Estimates for ideal, clean interfaces

Formula; Method; Remark; Result
orthorhombic Ti6Ge5 (010)/hcp Er (0001); ML-predicted r²SCAN+rVV10; -; work of separation per unit area 2.98 J/m2
fcc Ag (111)/B2 TbMg (110); ML-predicted r²SCAN+rVV10; -; work of separation per unit area 2.07 J/m2
In (101)/CaZrO3 (001) interface; ML-predicted r²SCAN+rVV10; this method failed a lab check: a work of adhesion's change between two substrates; interface separation energy 0.67 J/m2
tetragonal Ta2B (001)/tetragonal Zr3Te (100); ML-predicted r²SCAN+rVV10; -; work of separation per unit area 3.36 J/m2
rock-salt PaN (100)/tetragonal Nb4O5 (100); ML-predicted r²SCAN+rVV10; -; work of separation per unit area 2.97 J/m2
L12 VIr3 (110)/rhombohedral La2GeI2 (0001); ML-predicted r²SCAN+rVV10; this method failed a lab check: work of separation; work of separation per unit area 0.9 J/m2
C2/c Pd5B2(201) on P63/mmc C(0001); ML-predicted r²SCAN+rVV10; -; work of separation per unit area 0.65 J/m2
orthorhombic Cu3Sn (001)/fcc Co (111); ML-predicted r²SCAN+rVV10; -; work of separation per unit area 3.03 J/m2
cubic MgAu (111)/orthorhombic Ag3PSe4 (010); ML-predicted r²SCAN+rVV10; this method failed a lab check: work of separation; work of separation per unit area 1.25 J/m2
B2 PrMg (110)/cubic Fe (110); ML-predicted r²SCAN+rVV10; -; work of separation per unit area 3.03 J/m2
cubic VH2 (111)/C15 MgCu2 (100); ML-predicted r²SCAN+rVV10; -; work of separation per unit area 2.05 J/m2
fcc Al (100)/orthorhombic Y3Ge5 (010); ML-predicted r²SCAN+rVV10; -; work of separation per unit area 1.67 J/m2
fcc Ag (111)/rhombohedral MgPSe3 (0001); ML-predicted r²SCAN+rVV10; this method failed a lab check: work of separation; work of separation per unit area 0.58 J/m2
bcc Ta (111)/cubic CaS (100); ML-predicted r²SCAN+rVV10; this method failed a lab check: work of separation; work of separation per unit area 1.63 J/m2
orthorhombic SrZnO2 (001)/tetragonal Bi2O2Se (101); ML-predicted r²SCAN+rVV10; -; work of separation per unit area 0.68 J/m2
bcc W (110)/monoclinic Ni3Sn4 (001); ML-predicted r²SCAN+rVV10; -; work of separation per unit area 3.54 J/m2